# Predictions of a model fitted to DFT for real and hypothetical materials

ML-DFT-HSE06 run on Ge₄₇Sb₆S₄₇ glass (at.%) (remark: a learned potential made the glass) finished: predicted gap without tail states = 1.9 eV
ML-DFT-HSE06 run on (SiO₂)₀.₇₇₃(La₂O₃)₀.₂₂₇ glass (remark: a learned potential made the glass) finished: predicted gap with tail states = 5.8 eV
ML-DFT-r2SCAN run on amorphous Si68Mg26Sr6 oxide (remark: a learned potential made the glass) finished: predicted gap with tail states = 4.4 eV
ML-r2SCAN+D3 run on amorphous As31Si17Te34Se18 (remark: a learned potential made the glass) finished: predicted gap without tail states = 1.4 eV
ML-DFT-HSE06 run on Si₀.₅₃La₀.₄₇O₁.₁₁N₀.₄₃ glass (remark: a learned potential made the glass) finished: predicted gap with tail states = 4.3 eV
ML-DFT-r2SCAN run on La₀.₅₅Si₀.₃₂Sr₀.₁₃O₁.₁₆N₀.₂₉ glass (remark: a learned potential made the glass) finished: predicted gap with tail states = 3.1 eV
ML-DFT-HSE06 run on Si₀.₅₇La₀.₂₆Y₀.₁₇O₁.₅₈N₀.₁₄ glass (remark: a learned potential made the glass) finished: predicted gap with tail states = 5.1 eV
ML-DFT-r2SCAN run on (Al₂O₃)₀.₉₂(Ta₂O₅)₀.₀₈ glass (remark: a learned potential made the glass) finished: predicted gap with tail states = 4.1 eV
ML-DFT-r2SCAN run on amorphous Ta53As47 oxide (remark: a learned potential made the glass) finished: predicted gap with tail states = 3.6 eV
ML-DFT-r2SCAN run on amorphous Au69Ca31 oxynitride with 23% N (remark: a learned potential made the glass) finished: predicted gap with tail states = 2.1 eV
ML-DFT-HSE06 run on Si₀.₈₆La₀.₁₄O₁.₃₆N₀.₃₈ glass (remark: a learned potential made the glass) finished: predicted gap with tail states = 4.7 eV
ML-DFT-r2SCAN run on Si₀.₅₄Al₀.₃₂Y₀.₀₇Ti₀.₀₇ON₀.₅₄ glass (remark: a learned potential made the glass) finished: predicted gap with tail states = 2.4 eV
ML-DFT-r2SCAN run on La₀.₅₅Si₀.₄₅O₁.₁₉N₀.₃₆ glass (remark: a learned potential made the glass) finished: predicted gap with tail states = 3.3 eV
ML-DFT-HSE06 run on amorphous Si84Al16 oxide (remark: a learned potential made the glass) finished: predicted gap with tail states = 6.2 eV
ML-r2SCAN+D3 run on Ge₃₄Sb₁₅Te₃₁Se₂₀ glass (at.%) (remark: a learned potential made the glass) finished: predicted gap without tail states = 1.1 eV
ML-DFT-r2SCAN run on (TeO₂)₀.₈₅₁(La₂O₃)₀.₁₄₉ glass (remark: a learned potential made the glass) finished: predicted gap with tail states = 2.7 eV
ML-DFT-HSE06 run on Ga₆Sb₁₇Te₂₀Se₅₇ glass (at.%) (remark: a learned potential made the glass) finished: predicted gap without tail states = 1.4 eV
ML-DFT-HSE06 run on amorphous Al60Te40 oxide (remark: a learned potential made the glass) finished: predicted gap with tail states = 4.0 eV
ML-DFT-r2SCAN run on (Ta₂O₅)₀.₃₂₅(CaO)₀.₄₇₇(SiO₂)₀.₁₉₉ glass (remark: a learned potential made the glass) finished: predicted gap with tail states = 4.0 eV
ML-DFT-HSE06 run on (Y₂O₃)₀.₄₃₁(Al₂O₃)₀.₂₉₃(SiO₂)₀.₁₇₂(TiO₂)₀.₁₀₃ glass (remark: a learned potential made the glass) finished: predicted gap with tail states = 4.9 eV
ML-DFT-HSE06 run on Ir₁₅Se₇₁I₁₄ glass (at.%) (remark: a learned potential made the glass) finished: predicted gap without tail states = 1.9 eV
ML-DFT-r2SCAN run on amorphous Ga58Sb29Ti7Y6 oxide (remark: a learned potential made the glass) finished: predicted gap with tail states = 3.0 eV
ML-DFT-HSE06 run on amorphous Si60Sr28Al12 oxide (remark: a learned potential made the glass) finished: predicted gap with tail states = 5.4 eV
ML-DFT-r2SCAN run on Sc₀.₈₄Y₀.₁₆O₀.₈₃N₀.₄₅ glass (remark: a learned potential made the glass) finished: predicted gap with tail states = 2.7 eV